Machine-learning estimates, not calculations

ML-predicted DFT-HSE06 run on gallium monophosphide, Br_i migration, singly positive finished: migration barrier = 1.31 eV
estimated DFT-HSE06 run on α-aluminum(III) oxide, Fe-Zr pair (Fe_Al–Zr_Al) finished: binding energy (energy released on pairing) for neutral pair from neutral constituents = 2.9 eV
ML-predicted DFT-HSE06 run on BN (F-43m), Sr on B's site next to interstitial Na (remark: shallow levels aren't counted) finished: (+2/+1) CTL above the VBM = 0.28 eV
ML-predicted DFT-HSE06 run on diamond cubic Si (Fd-3m), B on Si's site next to interstitial vanadium (V, which isn't a vacancy) finished: binding energy (energy released on pairing) for B_Si⁻¹ + vanadium_i⁺² → (B_Si–vanadium_i)⁺¹ = 0.96 eV